Q: What does ML-r2SCAN+rVV10 give for a CoSi<sub>2</sub> (110) contact to ML antimonene?
A: The rigid work of separation is 1.36 J/m2.